Estimated by a model fitted to DFT

wurtzite GaN, Lu occupying one Ga site immediately neighbouring a vacancy on the Ga sublattice by ML-HSE06 -> binding energy at E_F = the valence band's top 0.38 eV
monoclinic HfO2 (P21/c), first-neighbour pair formed by interstitial Fe and Ta substituting for Hf by ML-estimated HSE06 -> energy lowering upon pairing, Ta_Hf(+1) + Fe_i(+2) → Ta_Hf–Fe_i(+3) -0.3 eV
monoclinic ZrO2 (P21/c), V_O-Mn_i complex by ML-predicted HSE06 -> Fermi-level-dependent binding energy at mid-gap 0.24 eV
cuprite Cu2O, one Re atom in place of a host Cu atom in the first coordination shell of a single Te atom replacing O by surrogate HSE06 -> neutral complex dissociation energy 0.32 eV
anatase (TiO2), Zr on Ti's site next to interstitial Co by estimated HSE06 -> energy lowering upon pairing, Zr_Ti(0) + Co_i(+3) → Zr_Ti–Co_i(+3) -0.02 eV
α-quartz SiO2, one F atom in an interstitial position adjacent to a vacancy on the O sublattice by estimated HSE06 -> binding energy (positive if they attract) (v_O(0) + F_i(-1) → v_O–F_i(-1)) 0.49 eV
2H-AlN, As_N substitutional defect and the Be_i defect side by side by surrogate HSE06 -> binding energy of the 0 complex 0.46 eV
germanium, nearest-neighbor pair of substitutional Mg on the Ge sublattice and In at a Ge site by ML-predicted HSE06 -> binding energy (positive if they attract) (In_Ge(-1) + Mg_Ge(-2) + 2 h⁺ → In_Ge–Mg_Ge(-1)) 0.09 eV
c-In2O3, K on In's site next to Si on In's site by ML-HSE06 -> binding energy (positive if they attract) (K_In(-1) + Si_In(+1) → K_In–Si_In(0)) 1.32 eV
alpha-Al2O3 (R-3c), N on the O site next to Nb in place of one Al atom by ML-HSE06 -> complex binding energy, N_O(+3) + Nb_Al(+2) → N_O–Nb_Al(+5) -1.8 eV
zinc-blende SiGe, aluminum in place of one silicon atom next to tin at a germanium site, an ordered alloy by ML-predicted HSE06 -> energy lowering upon pairing, Al_Si(-1) + Sn_Ge(0) → Al_Si–Sn_Ge(-1) -0.05 eV
wurtzite ZnO (P63mc), single Ni atom replacing Zn adjacent to Cl substituting for O by estimated HSE06 -> binding energy at E_F = mid-gap 0.12 eV
c-Si, interstitial N next to interstitial Si by ML-estimated HSE06 -> binding energy for N_i(0) + Si_i(+1) → N_i–Si_i(+1) 3.5 eV
MgO (Fm-3m), Al_Mg-Zr_Mg pair by ML-predicted HSE06 -> reaction energy gain for Al_Mg(+1) + Zr_Mg(0) + e⁻ → Al_Mg–Zr_Mg(0) 0.38 eV
alpha-SnO (P4/nmm), interstitial cobalt paired with a N_i interstitial by estimated HSE06 -> binding energy evaluated at mid-gap 1.18 eV
cubic Y2O3 (Ia-3), first-neighbour pair formed by an interstitial Cl atom and Hf occupying one Y site by ML-HSE06 -> pair binding energy (Hf_Y(-1) + Cl_i(-1) → Hf_Y–Cl_i(-2)) 0.24 eV
4H-SiC, nearest-neighbor pair of a Fe atom at an interstitial site and Sb substituting for Si by ML-HSE06 -> binding energy at E_F = the valence band's top -0.94 eV
rhombohedral LaAlO3, nearest-neighbour configuration of the Sr-on-La substitution and substitutional Zn on the La site by surrogate HSE06 -> binding energy when E_F lies at mid-gap 0 eV
2H-WS2, one Mn atom in an interstitial position immediately neighbouring one C atom in place of a host W atom by ML-estimated HSE06 -> binding energy (positive if they attract) (Fermi level at the conduction band's bottom) 1.92 eV
β-Si3N4, Li_Si substitutional defect next to a single N interstitial by estimated HSE06 -> binding energy (positive if they attract) (Li_Si(0) + N_i(+1) → Li_Si–N_i(+1)) 3.43 eV
3C-GaP, substitutional niobium on the gallium sublattice next to a S_P substitution by ML-estimated HSE06 -> binding energy for Nb_Ga(+1) + S_P(+1) → Nb_Ga–S_P(+2) -0.23 eV
zinc-blende GaAs, substitutional tellurium on the arsenic sublattice beside tantalum at a gallium site by ML-estimated HSE06 -> binding energy (Fermi level at mid-gap) 0.03 eV
sinoite (Si2N2O), substitutional Zr on the Si site and the C interstitial side by side by estimated HSE06 -> binding energy (positive if they attract) (Zr_Si(0) + C_i(-1) → Zr_Si–C_i(-1)) 1.06 eV
cubic BAs, S_As-Ti_B complex by ML-HSE06 -> charge-neutral pair binding energy 1.09 eV
β-Ga2O3, Al substituting for Ga and an interstitial F atom on neighbouring sites by ML-predicted HSE06 -> pair binding energy for a Fermi level at the conduction band's bottom 0.14 eV
diamond (C), F interstitial as a nearest neighbour of substitutional Ge on the C site by ML-estimated HSE06 -> binding energy (attraction positive) for Ge_C(0) + F_i(-1) + h⁺ → Ge_C–F_i(0) 0.41 eV
h-BN, potassium at a boron site paired with lithium replacing a boron atom by ML-predicted HSE06 -> binding energy (attraction positive) for K_B(+2) + Li_B(0) → K_B–Li_B(+2) 3.75 eV
zinc-blende InP, N_P-Nb_In pair by estimated HSE06 -> stabilization energy of the pair in N_P(0) + Nb_In(0) → N_P–Nb_In(0) 0.34 eV
zinc-blende GaSb (F-43m), Sn in place of one Ga atom beside Hf in place of one Ga atom by ML-predicted HSE06 -> binding energy (positive if they attract) (Fermi level at mid-gap) -0.21 eV
hexagonal La2O3, S on the O sublattice as a nearest neighbour of Si at a site normally held by La by estimated HSE06 -> binding energy for S_O(0) + Si_La(+1) → S_O–Si_La(+1) 1.17 eV
tetragonal SrTiO3 (I4/mcm), first-neighbour pair formed by the In_Sr substitutional defect and Br on the O sublattice by estimated HSE06 -> binding energy when E_F lies at mid-gap 0.25 eV
2H-MoS2 (P63/mmc), Mo vacancy beside a Sr atom occupying a Mo site by ML-HSE06 -> reaction energy gain for Sr_Mo(-2) + v_Mo(-1) → Sr_Mo–v_Mo(-3) 1.18 eV